# Learned estimates of DFT results for possibly hypothetical materials

Gd3NiBi3Ir2 [P-31m]
functional: ML-r2SCAN+rVV10
remark: without LO-TO splitting
highest zone-center phonon: 172 cm⁻¹

Mg2InSbTe2 [P63mc]
functional: ML-r2SCAN+rVV10
remark: without LO-TO splitting
highest zone-center phonon: 275 cm⁻¹

amorphous As22Ge9Te47Se22
functional: ML-r2SCAN+D3
remark: a learned potential made the glass
predicted gap without tail states: 1.16 eV

Al0.625Ga0.375P–GaP0.8125Sb0.1875 heterointerface, pseudomorphic on GaAs(001)
functional: ML-HSE06 + spin-orbit coupling
remark: this method failed a lab check
hole barrier from the first layer into the second: -0.67 eV